Task: estimate the ML-r²SCAN+U result for the (01-12) MnMgF6 surface (No. 148) (from the bulk band edges).
Answer: ionization potential 10.72 eV

Q: What does ML-r²SCAN give for the (10-10) BiGaO3 surface (No. 194) (from the bulk band edges)?
A: The ionization potential is 5.45 eV.

Task: estimate the ML-HSE result for the (201) FeTa3O9 surface (No. 12) (from the bulk band edges).
Answer: ionization potential 8.76 eV

Task: estimate the ML-r²SCAN+U result for the (010) LaCu4O10 surface (No. 2) (from the bulk band edges).
Answer: ionization potential 6.20 eV

Q: What does ML-r²SCAN+rVV10 give for the (001) surface of CdZnSe2 (P21) (from the bulk band edges)?
A: The ionization potential is 5.91 eV.

Q: What does ML-HSE give for the (101) Sr2CdWO6 surface (No. 87) (from the bulk band edges)?
A: The ionization potential is 5.23 eV.

Task: estimate the ML-r²SCAN+rVV10 result for the (010) Na2B2S5 surface (No. 62) (from the bulk band edges).
Answer: ionization potential 5.55 eV

Q: What does ML-r²SCAN give for the (001) surface of CsK2TcO4 (I-42m) (from the bulk band edges)?
A: The ionization potential is 1.96 eV.

Task: estimate the ML-HSE result for the (11-3) CoGaO3 surface (No. 12) (from the bulk band edges).
Answer: ionization potential 7.81 eV

Q: What does ML-HSE give for the (012) surface of CaBiAlSe3 (P21/m) (from the bulk band edges)?
A: The ionization potential is 4.64 eV.

Q: What does ML-HSE give for the (213) Ba3Er2O5Cl2 surface (No. 139) (from the bulk band edges) (remark: 4f levels left out)?
A: The ionization potential is 4.80 eV.

Task: estimate the ML-r²SCAN result for the (110) Ra3SnSe5 surface (No. 140) (from the bulk band edges).
Answer: ionization potential 4.83 eV

Q: What does ML-HSE give for the (11-20) Ba2NaCa2AsO3 surface (No. 186) (from the bulk band edges)?
A: The ionization potential is 2.13 eV.

Task: estimate the ML-HSE result for the (110) RbPSe6 surface (No. 29) (from the bulk band edges).
Answer: ionization potential 5.70 eV

Q: What does ML-HSE give for a (001)-oriented surface of copper(II) metaarsenite (CuAs2O4) (No. 14) (from the bulk band edges)?
A: The ionization potential is 6.58 eV.

Q: What does ML-HSE give for the (010) wurtzite-stannite Cu2CdSiSe4 surface (from the bulk band edges)?
A: The ionization potential is 5.55 eV.

Task: estimate the ML-HSE result for the (100) orthorhombic ErVO3 surface (from the bulk band edges) (remark: 4f levels left out).
Answer: ionization potential 5.03 eV

Task: estimate the ML-r²SCAN+rVV10 result for the (11-1) CsAlP2S7 surface (No. 5) (from the bulk band edges).
Answer: ionization potential 5.97 eV

Task: estimate the ML-r²SCAN result for the (01-12) Y6WO12 surface (No. 148) (from the bulk band edges).
Answer: ionization potential 5.22 eV

Q: What does ML-r²SCAN+rVV10 give for the (100) YHgScS4 surface (No. 44) (from the bulk band edges)?
A: The ionization potential is 5.85 eV.

Task: estimate the ML-HSE result for a (101)-oriented surface of lithium tantalate (LiTaO3) (No. 52) (from the bulk band edges).
Answer: ionization potential 8.65 eV

Task: estimate the ML-HSE result for the (100) CaPH6N2Cl7 surface (No. 5) (from the bulk band edges).
Answer: ionization potential 7.76 eV

Q: What does ML-r²SCAN give for the (011) surface of MnO2 (Pnnm) (from the bulk band edges)?
A: The ionization potential is 7.57 eV.

Task: estimate the ML-HSE result for a (10-12)-oriented surface of copper(I) sulfide (Cu2S) (No. 163) (from the bulk band edges).
Answer: ionization potential 5.50 eV